| compound | space group | case | method | ionization potential [eV] |
|---|---|---|---|---|
| SrSiO3 | P6_3/mmc | (0001)-oriented surface | ML-r²SCAN | 4.85 |
| SrTi2SnO6 | I4mm | (100) surface | ML-r²SCAN | 5.46 |